{"formula": "cubic ScSe(100) on a cubic NdN(100) substrate", "xc": "ML-r2SCAN+rVV10 with HSE06 band edges", "remark": "this method failed a lab check; 4f levels left out", "Schottky barrier Φn [eV]": -0.53}
{"formula": "copper zinc germanium sulfide", "sg": "No. 82", "case": "fluorine substitutional on sulfur", "xc": "ML-DD-RSH-CAM", "remark": "further charges may be stable", "trap level Et − Ev (0/−1) [eV]": 1.72}
{"formula": "ScNiRhPt", "sg": "Pmmm", "case": "(114) surface", "xc": "ML-DFT-r2SCAN", "work function [eV]": 4.30}
{"formula": "TaS₂/diamond(100) Schottky contact", "xc": "ML-r2SCAN with HSE06 band edges", "remark": "this method failed a lab check", "Schottky barrier Φn [eV]": 3.70}
{"formula": "Ni₅VGe", "sg": "No. 123", "case": "V and Ni on each other's sites, charge: 0", "xc": "ML-DFT-r2SCAN", "formation energy of a close antisite pair [eV]": 0.84}
{"formula": "(0001)-oriented Mg₂Sc₂O₅ surface", "sg": "No. 147", "case": "from the bulk band edges", "xc": "ML-DFT-HSE06", "ionization potential (IP) [eV]": 6.79}
{"formula": "amorphous La₂₃.₂Ga₁₆.₈O₆₀", "xc": "ML-r2SCAN+rVV10", "remark": "a learned potential made the glass", "density ρ [g cm⁻³]": 5.84}
{"formula": "tetragonal Sn(110) on an orthorhombic InI(111) substrate", "xc": "ML-r2SCAN+rVV10 with HSE06 band edges", "remark": "this method failed a lab check", "Schottky barrier Φn [eV]": 1.01}
{"formula": "Mo₁₂TaGe₂₃", "sg": "No. 1", "xc": "ML-DFT-r2SCAN", "predicted band gap Eg [eV]": 0.00}
{"formula": "ordered BeSiAs₀.₅Sb₁.₅", "sg": "No. 5", "xc": "ML-DFT-r2SCAN", "shear modulus G [GPa]": 49}
{"formula": "Sb₂P₃N₇", "sg": "No. 113", "case": "nitrogen on the phosphorus site", "xc": "ML-DFT-HSE06", "remark": "further charges may be stable", "trap level Et − Ev (0/−1) [eV]": 1.76}
{"formula": "Na2MgNiF6", "sg": "P1", "xc": "ML-r2SCAN+U", "predicted band gap Eg [eV]": 5.28}
{"formula": "cubic Cu₃TaSe₄(100)/hexagonal ZrSe₂(0001) interface", "xc": "ML-r2SCAN+rVV10 with HSE06 band edges", "valence-band offset (film minus the substrate) [eV]": 0.18}
{"formula": "2L-MnBi₂Te₄", "xc": "ML-r2SCAN+rVV10", "remark": "this method failed a lab check", "work of separation [J/m^2]": 0.301}
{"formula": "Ag₄TiTe₄", "sg": "No. 121", "case": "temperature: 300", "xc": "ML-r2SCAN+rVV10", "κL (avg., isotopically pure, 300 K, r2SCAN-BTE) [W m⁻¹ K⁻¹]": 0.68}
{"formula": "(110)-oriented VReC₄ surface", "sg": "No. 55", "xc": "ML-DFT-PBEsol", "work function [eV]": 4.75}
{"formula": "Ba₅Rh₃Tc₂", "sg": "No. 199", "xc": "ML-DFT-r2SCAN", "plasma energy ħω_p [eV]": 1.67}
{"formula": "(114)-oriented Mg₈AlTe₇As₁₆ surface", "sg": "No. 82", "xc": "ML-DFT-r2SCAN", "surface energy [J/m^2]": 0.43}
{"formula": "CoAg", "sg": "Pm-3m", "case": "(110) surface", "xc": "ML-DFT-r2SCAN", "r²SCAN adsorption energy of H [eV]": -0.39}
{"formula": "β-Al0.5In0.25Ga1.25O3/β-AlIn0.25Ga0.75O3 on β-Al1.5In0.5O3(010)", "xc": "an ML model of a dielectric-dependent hybrid + spin-orbit coupling", "remark": "this method failed a lab check", "valence-band offset (first layer minus the second layer) [eV]": 0.19}
{"formula": "KMo₃S₇ICl₆", "sg": "No. 52", "xc": "ML-r2SCAN+rVV10", "bulk modulus B0 [GPa]": 18.0}
{"formula": "cubic ZnTe(110)/cubic BaZrO₃(110) interface", "xc": "ML-r2SCAN+rVV10 with HSE06 band edges", "valence-band offset (film minus the substrate) [eV]": 2.87}
{"formula": "Na₆Mg₄Ni₃F₂₀", "sg": "No. 148", "xc": "ML-r2SCAN+U", "enthalpy of formation [eV per atom]": -3.15}
{"formula": "F-43m InP(110) on I4/m Ti5Te4(110)", "xc": "ML-r2SCAN+rVV10", "remark": "this method failed a lab check", "work of separation [J/m^2]": 0.67}